Estimated by a model fitted to DFT

HfO₂ [No. 29], complex of arsenic at the hafnium position and lanthanum at the hafnium position by estimated HSE06 hybrid DFT (remark: shallow levels aren't counted) => (2+/1+) double donor level below the conduction band 5.58 eV
cubic Y₂O₃, complex of lithium at the yttrium position and an yttrium vacancy defect by estimated HSE06 hybrid DFT (remark: shallow levels aren't counted) => (3−/4−) transition level below the conduction band 3.1 eV